formula & space group & system & theory & conduction-band effective mass [m_0] \\
\hline
Ag2 Ca1 Cl14 Ge2 Mg2 & P-1 & - & ML-r2SCAN+rVV10 & 1.81 \\
AgVO(AsO4) & C2/c & - & ML-r2SCAN+U & 1.89 \\
As1 Co1 Te1 & P2$_1$3 & - & ML-DFT-r2SCAN & 2.07 \\
Be7HgGe8As4P12 & P1 & carriers: electrons & ML-HSE06 with spin-orbit coupling where it matters, over all directions & 0.42 \\
Cu1 Li1 Se4 Y2 & Pmc2$_1$ & - & ML-DFT-r2SCAN & 0.70 \\
B5P3S3 & Pmm2 & - & ML-DFT-r2SCAN & 0.41 \\
RbTaW2Se6 & P-62m & - & ML-r2SCAN+rVV10 & 0.92 \\
Be4 C3 N7 Sb1 Th1 & Cm & - & ML-DFT-r2SCAN & 1.16 \\
Ge1 O6 Sn1 Zr1 & P4$_2$nm & - & ML-DFT-r2SCAN & 0.48 \\
Hg1 Mg1 S2 & Pmn2$_1$ & - & ML-r2SCAN+rVV10 & 0.195 \\
Cu1 O3 Si1 & P2$_1$/c & - & ML-DFT-r2SCAN & 17.3 \\
K2AgCrF6 & Fm-3m & - & ML-r2SCAN+U & 0.98 \\